Output of a DFT surrogate for known or invented materials (not calculations):

crystal	space group	theory	result
Co2NaSe4	No. 10	ML-r2SCAN	formation energy -0.54 eV/atom
Sc2BSe	No. 194	ML-r²SCAN+rVV10	direction-averaged coefficient of linear thermal expansion (CLTE) at 300 K 10.2 ppm/K